At the ML-r2SCAN meta-GGA level, AgMg3LuO5 [R-3m] shows a bulk elastic modulus of 137 GPa.

According to ML-r2SCAN+rVV10, scandium arsenide (100)/indium nitride (11-20) (remark: this method failed a lab check) has a work of separation per unit area of 1.51 J/m^2.

At the ML-r2SCAN with hybrid band edges level, amorphous LaPO4 on SiGe3 (remark: a learned potential made the glass; this method failed a lab check) shows a conduction band offset (barrier for electrons) of 3.67 eV.

At the ML model of the study of a defect (r2SCAN+rVV10, against HSE06's band edges) level, interstitial Ni in As2TeS2 [P21/c] (remark: further charges may be stable) shows a ΔEf of the defect at midgap under optimal growth conditions for its formation of 1.20 eV.

According to ML-r2SCAN+rVV10, Cs4Be3ZnSn2Te10 [P2_12_12_1] has a formation energy from the elements of -0.71 eV per atom.

According to ML-r2SCAN+U on a learned potential's paths, Fe diffusion via vacancies in BiFe3O6 [Pna2_1] (ion charge: 2, path: the easiest) has a diffusion barrier of 1.43 eV.

At the ML-r2SCAN meta-GGA level, Ta7IrGa2 [P2/m] shows a formation energy from the elements of -0.27 eV per atom.

At the ML-r2SCAN+rVV10 level, BaCuTe2S4 [I-42m] shows a Drude plasma energy ħΩ_p of 3.04 eV.